At the ML-r2SCAN level, the (101̄) facet of triclinic ZrIr₇Ru₈C₈ (P1) shows an E_surf of 2.37 J m-2.